{"formula": "La₃Cr₂Cu₇P₃C₃N₃", "sg": "#139", "xc": "ML-r2SCAN meta-GGA", "predicted VBM–CBM gap [eV]": 0.00}
{"formula": "In(SO₄)(OH)", "sg": "#15", "xc": "ML-r2SCAN meta-GGA", "predicted VBM–CBM gap [eV]": 4.24}
{"formula": "GdZrCrNi₄Mo", "sg": "#164", "xc": "ML-r2SCAN meta-GGA", "predicted VBM–CBM gap [eV]": 0.00}
{"formula": "Fr₂PoBr₂Cl₄", "sg": "#139", "xc": "ML-r2SCAN+rVV10", "predicted VBM–CBM gap [eV]": 3.05}
{"formula": "BaAu₂Ga₂", "sg": "#129", "xc": "ML-r2SCAN meta-GGA", "predicted VBM–CBM gap [eV]": 0.00}
{"formula": "YNbF₈", "sg": "#36", "xc": "ML-r2SCAN+rVV10", "predicted VBM–CBM gap [eV]": 4.83}
{"formula": "NaMn₄FeW₂O₁₂", "sg": "#1", "xc": "ML-r2SCAN+U", "predicted VBM–CBM gap [eV]": 1.54}
{"formula": "Sc3OF7", "sg": "Ia-3d", "xc": "ML-r2SCAN meta-GGA", "predicted VBM–CBM gap [eV]": 5.75}
{"formula": "ZrSi2Bi28Pt22", "sg": "Imm2", "xc": "ML-r2SCAN meta-GGA", "predicted VBM–CBM gap [eV]": 0.00}
{"formula": "Sc₁₃Co₆Cu₂Rh₉", "sg": "#44", "xc": "ML-r2SCAN meta-GGA", "predicted VBM–CBM gap [eV]": 0.00}
{"formula": "CaLaAs₄In₂", "sg": "#187", "xc": "ML-r2SCAN meta-GGA", "predicted VBM–CBM gap [eV]": 0.00}
{"formula": "Ag₃₂Cu₁₅Ge₂O₄(PtO₄)₁₅", "sg": "#1", "xc": "ML-r2SCAN meta-GGA", "predicted VBM–CBM gap [eV]": 0.03}